Machine-learning estimates for possibly hypothetical materials (not calculations):

A neutral vacant N site in Sr2YSnN3 in I-42m (N-rich chemical potentials) was studied in ML-r²SCAN, where its E_f equals 1.5 eV.
Within ML-r²SCAN, a neutral Ge vacancy in GeAl10 in Fd-3m (Ge-rich) is found to have an E_f of 0.5 eV.
Within ML-r²SCAN, a neutral vacant Cs site in Cs3K2OsO6 in C2/m (Cs-rich chemical potentials) is found to have an E_f of 1.9 eV.
Within ML-r²SCAN, a neutral vacant N site in BGaN2 in Pmc21 (N-rich chemical potentials) is found to have an E_f of 4.4 eV.
Within ML-r²SCAN, a neutral vacant Ge site in inverse perovskite Sr3GeO in Pnma (Ge-rich chemical potentials) is found to have an E_f of 3.5 eV.
Within ML-r²SCAN, a neutral vacant Hf site in Hf3Nb3Ge2 in Fddd (Hf-rich chemical potentials) is found to have an E_f of 2.6 eV.
Within ML-r²SCAN, a neutral vacant Ge site in GeTi3N2 in P63/mmc (Ge-rich chemical potentials) is found to have an E_f of 1.5 eV.
Within ML-r2SCAN+U, a neutral vacant O site in LaWBO6 in P21 (O-rich chemical potentials) is found to have an E_f of 5.2 eV.
Within ML-r²SCAN, a neutral vacant C site in C18H20O in P-1 (C-rich chemical potentials) is found to have an E_f of 0.2 eV.
A neutral vacant Hg site in HgNi2F6 in P-31m (Hg-rich chemical potentials) was studied in ML-r2SCAN+U, where its E_f equals 4.9 eV.
Within ML-r2SCAN+U, a neutral O vacancy in Mg3ZnO4 in Cmmm (O-rich) is found to have an E_f of 6.2 eV.
A neutral vacant Al site in Ti7Al45 in C2/m (Al-rich chemical potentials) was studied in ML-r²SCAN, where its E_f equals 0.4 eV.
Within ML-r²SCAN, a neutral vacant Ni site in Mg2NiGa2 in C2/m (Ni-rich chemical potentials) is found to have an E_f of 1.1 eV.
Within ML-r²SCAN, a neutral vacant Au site in Ba5Au2In in I4/mcm (Au-rich chemical potentials) is found to have an E_f of 1.6 eV.
Within ML-r2SCAN+rVV10, a neutral vacant Te site in holmium monotelluride in Fm-3m (Te-rich chemical potentials) is found to have an E_f of 3.5 eV.
A neutral vacant Ru site in Hf4Ru5In in P4/mmm (Ru-rich chemical potentials) was studied in ML-r²SCAN, where its E_f equals 1.9 eV.
Within ML-r²SCAN, a neutral vacant O site in Ag7O4 in P21212 (O-rich chemical potentials) is found to have an E_f of 1.0 eV.
A neutral vacant Te site in Cu3In2AlTe6 in I-42d (Te-rich chemical potentials) was studied in ML-r2SCAN+rVV10, where its E_f equals 2.5 eV.
Within ML-r2SCAN+rVV10, a neutral vacant Sn site in MgSi3Sn3Te12S in I41/amd (Sn-rich chemical potentials) is found to have an E_f of 1.5 eV.
A neutral vacant S site in Y4SbPS2 in P2/m (S-rich chemical potentials) was studied in ML-r2SCAN+rVV10, where its E_f equals 5.0 eV.
Within ML-r²SCAN, a neutral vacant C site in platinum carbide in R-3m (C-rich chemical potentials) is found to have an E_f of -0.1 eV.
A neutral vacant N site in NaTaWN4 in P4/nmm (N-rich chemical potentials) was studied in ML-r²SCAN, where its E_f equals 1.2 eV.
Within ML-r2SCAN+rVV10, a neutral vacant Te site in MgAlSbTe in Pc (Te-rich chemical potentials) is found to have an E_f of 3.7 eV.
A neutral vacant Zr site in Hf12ZrN7 in R-3 (Zr-rich chemical potentials) was studied in ML-r²SCAN, where its E_f equals 3.8 eV.